README: all listed values are machine-learned estimates of what the stated method would give and should not be cited as calculations or measurements. Some random noise has been added.

The value we adopt for the ML-predicted r2SCAN+rVV10 relaxed separation work of the interface between Sn(100) and tugarinovite-type MoO2(-101) containing C impurities at 7.4e14 cm⁻² (remark: this method has passed no lab check, and failed one on pairs that react) is 0.7 J/m2.
For a system consisting of CuPd(110) on tugarinovite-type WO2(100) with F at an areal density of 6.3 nm^-2 between them (remark: not checked against measurements), the ML-predicted r2SCAN work of separation (relaxed separated slabs minus the joined interface, per unit area, with the impurity on its preferred side) is 0.20 J/m².
Next is Pb(111) on β-YF3-type YF3(111) with Cl impurities at 1.2e15 cm⁻² between them (remark: this method failed a lab check: a work of adhesion's change between two substrates), where ML-predicted r2SCAN+rVV10 puts the relaxed film-substrate work of separation at about 0.3 J/m2.
Next is the CuAu(101)/TiSi(210) (FeB structure) boundary decorated with 6.2 C atoms per square nanometre (remark: this method has passed no lab check, and failed one on pairs that react), where ML-predicted r2SCAN+rVV10 puts the relaxed work of separation at 1.79 J/m².
If ML-predicted r2SCAN is used for the W(110)/CaZrO3(001) (orthorhombic perovskite structure) stack with F at 1/4 monolayer coverage between the layers (remark: not checked against measurements), the resulting relaxed separation work is about 1.75 J/m2.
